These calculated values have been blurred a little, so none is exact

approximate HSE06 gives the Ge-on-Si substitution and F substituting for C on neighbouring sites in 4H-SiC a binding energy of the complex formed via F_C(0) + Ge_Si(0) → F_C–Ge_Si(0) of 0.53 eV.

approximate HSE06 predicts that a single Al atom replacing Hf directly beside Y on the Hf sublattice in monoclinic HfO2 (P21/c) has a binding energy (positive if they attract) (Al_Hf(-1) + Y_Hf(-1) → Al_Hf–Y_Hf(-2)) of 0.31 eV.

approximate HSE06 predicts that Sb on Si's site next to Se on Si's site in silicon has a pair binding energy (Sb_Si(+1) + Se_Si(+1) → Sb_Si–Se_Si(+2)) of -0.43 eV.

approximate HSE06 predicts that the first-neighbour pair formed by the Y-on-Zr substitution and one Y atom in place of a host Zr atom in monoclinic ZrO2 (P21/c) (remark: the host may rearrange around Y_Zr–Y_Zr(+1); the host may rearrange around Y_Zr(+1)) has a stabilization energy of the pair in Y_Zr(0) + Y_Zr(+1) → Y_Zr–Y_Zr(+1) of 1.21 eV.

approximate HSE06 predicts that a nearest-neighbor pair of Y on the Zr site and substitutional Y on the Hf sublattice in HfZrO4 (Pc) (an ordered alloy) (remark: the host may rearrange around Y_Hf–Y_Zr(+2); the host may rearrange around Y_Hf(+1); the host may rearrange around Y_Zr(+1)) has a binding energy (positive if they attract) (Y_Hf(+1) + Y_Zr(+1) → Y_Hf–Y_Zr(+2)) of 0.91 eV.

approximate HSE06 predicts that substitutional Mg on the Si sublattice next to a Cu interstitial in alpha-quartz SiO2 (P3221) (remark: Mg_Si–Cu_i(+1) can rearrange into a lower defect; Mg_Si–Cu_i can rearrange into a lower defect; the host may rearrange around Mg_Si(0)) has a pair binding energy (Mg_Si(0) + Cu_i(+1) → Mg_Si–Cu_i(+1)) of 3.06 eV.

approximate HSE06 predicts that a nearest-neighbor pair of phosphorus in place of one nitrogen atom and a manganese atom occupying a gallium site in wurtzite GaN has a defect-pair binding energy for Mn_Ga(+1) + P_N(0) → Mn_Ga–P_N(+1) of 0.65 eV.

approximate HSE06 predicts that Ga on Zn's site next to a vacancy of Zn in crystalline InGaZnO4, with Ga and Zn ordered in rows (remark: the host may rearrange around v_Zn(0)) has a binding energy with pair and constituents neutral of 2.16 eV.

approximate HSE06 predicts that Ca on Al's site next to La on Al's site in α-Al2O3 (R-3c) has a binding energy for Ca_Al(0) + La_Al(0) → Ca_Al–La_Al(0) of 0.48 eV.

approximate HSE06 gives Ge in place of one Al atom paired with a Sc atom occupying an Al site in 2H-AlN (remark: some electrons of Ge_Al–Sc_Al(-2) may be the host's own) a binding energy at E_F = the conduction band's bottom of 0.57 eV.